Calculated results with some random noise added

Within approximate r2SCAN, palladium diffusing interstitially in bulk 2H-molybdenum disulfide in P6₃/mmc (charge state 0) is found to have an E_m in the (0 0 1) plane of 0.7 eV.

Within approximate r2SCAN, Cr migration by the interstitial mechanism in InP in F-43m (zinc-blende, charge +1, unpaired electrons: 5) is found to have a migration barrier for 3D percolation of 0.93 eV.